Surrogate-model predictions

We ran ML-predicted HSE on a complex of a hafnium-on-gallium substitution and a carbon-on-gallium substitution in zinc-blende GaSb and found that its binding energy (positive if they attract) (between neutral defects) is 0.7 eV.
When C on O's site next to interstitial F in HfO2 [Pca21] is calculated with surrogate HSE, the binding energy (positive if they attract) (C_O(0) + F_i(-1) → C_O–F_i(-1)) is 1.29 eV.
When Si on Al's site next to Si on N's site in wurtzite AlN [P63mc] is calculated with ML-predicted HSE, the binding energy (positive if they attract) (Si_Al(+1) + Si_N(0) → Si_Al–Si_N(+1)) is 0.73 eV.
We ran ML-predicted HSE on a complex of an interstitial fluorine atom and a lithium-on-titanium substitution in anatase TiO2 [I41/amd] and found that its binding energy (positive if they attract) (Li_Ti(0) + F_i(-1) → Li_Ti–F_i(-1)) is 1.14 eV.
We ran ML-estimated HSE on a complex of an yttrium-on-gallium substitution and an arsenic-on-nitrogen substitution in hexagonal GaN and found that its binding energy (positive if they attract) (As_N(+1) + Y_Ga(0) + 3 h⁺ → As_N–Y_Ga(+4)) is 0.01 eV.
When a complex of a silicon-on-zirconium substitution and a selenium-on-oxygen substitution in HfZrO4 [Pc] (atomically ordered alloy) is calculated with ML-predicted HSE, the binding energy (positive if they attract) (Se_O(+6) + Si_Zr(+1) + h⁺ → Se_O–Si_Zr(+8)) is 2.64 eV.
We ran ML-estimated HSE on a complex of an oxygen vacancy and a hafnium-on-silicon substitution in sinoite (Si2N2O) and found that its binding energy (positive if they attract) (between neutral defects) is 0.79 eV.
When a complex of an interstitial manganese atom and substitutional boron in Ge-I is calculated with estimated HSE, the binding energy (positive if they attract) (Fermi level at the valence band's top) is 0.7 eV.
We ran estimated HSE on Al on Mg's site next to Sr on Mg's site in MgO [Fm-3m] and found that its binding energy (positive if they attract) (Al_Mg(+1) + Sr_Mg(0) → Al_Mg–Sr_Mg(+1)) is 0.06 eV.
When a complex of an interstitial chromium atom and a gallium-on-aluminum substitution in α-Al2O3 is calculated with ML-estimated HSE, the binding energy (positive if they attract) (Ga_Al(0) + Cr_i(+1) → Ga_Al–Cr_i(+1)) is 0.13 eV.
We ran ML-predicted HSE on B on Si's site next to interstitial vanadium (V, which isn't a vacancy) in diamond cubic Si [Fd-3m] and found that its binding energy (positive if they attract) (B_Si(-1) + vanadium_i(+2) → B_Si–vanadium_i(+1)) is 0.96 eV.
We ran estimated HSE on a complex of a sulfur-on-oxygen substitution and a hafnium-on-zirconium substitution in monoclinic ZrO2 [P21/c] and found that its binding energy (positive if they attract) (Hf_Zr(0) + S_O(-1) → Hf_Zr–S_O(-1)) is 0.06 eV.